This document contains no calculations or measurements, only machine-learned estimates of what each named method would give. Some random noise has been added.

If ML-predicted HSE06 hybrid DFT is used for a Co-for-Si substitution neighboring an Y-for-Si substitution (Co_Si–Y_Si) in zinc-blende SiGe (F-43m, ordered alloy), the resulting E_bind (neutral pair from neutral constituents, energy cost of separating the pair) is 0.6 eV.
This section concerns the W_{Si}–Sc_{i} center in Si, whose binding energy of the complex (neutral pair from neutral constituents, energy cost of separating the pair) in ML-predicted HSE06 hybrid DFT is 1.8 eV.
The ML-predicted HSE06 hybrid DFT result for the E$_{bind}$ for neutral pair from neutral constituents (positive means attraction) of Ga on Si's site next to interstitial S in zinc-blende SiGe (F-43m, an ordered alloy) is 0.9 eV.
The pair binding energy (neutral defects, isolated defects minus complex) for the tungsten-ruthenium pair (W(i)–Ru(i)) in diamond cubic silicon (#227), according to ML-predicted HSE06 hybrid DFT, is 1.0 eV.
System: the Ag_{Ge}–Co_{i} center in diamond-cubic Ge; functional: ML-predicted HSE06 hybrid DFT; complex binding energy (neutral pair from neutral constituents, > 0 is attractive): 1.6 eV.
The binding energy E$_b$ (neutral defects, positive if bound) obtained with ML-predicted HSE06 hybrid DFT for a Na interstitial defect adjacent to a Ni interstitial defect (Na$_{\mathrm{i}}$–Ni$_{\mathrm{i}}$) in diamond-cubic germanium (#227) is about 1.1 eV.
The ML-predicted HSE06 hybrid DFT prediction for the E_bind (positive if bound) for neutral pair from neutral constituents of the Au_i-Pt_Si associate in zinc blende GeSi (F-43m, chemically ordered alloy) is about 1.5 eV.
At the ML-predicted HSE06 hybrid DFT level, the interstitial trapping energy for Ag at an interstitial site held at the dopant-decorated vacancy Ga2V in diamond-cubic germanium (remark: all defects neutral) is about 3.7 eV.
In this work, the incremental interstitial binding energy for diamond cubic Si (Fd3̄m) containing the Zr interstitial attached to a vacancy whose nearest neighbours include three P (remark: all defects neutral) at the ML-predicted HSE06 hybrid DFT level is 2.75 eV.
System: the Fe-W pair (Fe<sub>Ge</sub>–W<sub>i</sub>) in germanium (Ge); functional: ML-predicted HSE06 hybrid DFT; binding energy (positive if they attract) (between neutral defects): about 2.43 eV.
With exchange and correlation described by ML-predicted HSE06 hybrid DFT, the binding energy (positive if they attract) (between neutral defects) for a Na–Zn defect pair (Na$_{\mathrm{Si}}$–Zn$_{\mathrm{Ge}}$) in zinc-blende SiGe (atomically ordered alloy) is 1.6 eV.
The ML-predicted HSE06 hybrid DFT prediction for the overall binding energy of the vacancy-centred Sn2V cluster in Ge (remark: all defects neutral) is about 1.12 eV.
The predicted E$_{bind}$ (neutral pair from neutral constituents, > 0 is attractive) for the (Sc$_{Si}$–N$_{i}$) defect complex in diamond cubic Si, using ML-predicted HSE06 hybrid DFT, is 2.09 eV.
For Cr on the Ge site neighboring S at an interstitial site in zinc blende SiGe (F-43m, cubic, an ordered alloy), we find the ML-predicted HSE06 hybrid DFT binding energy (positive if they attract) (between neutral defects) to be 1.37 eV.
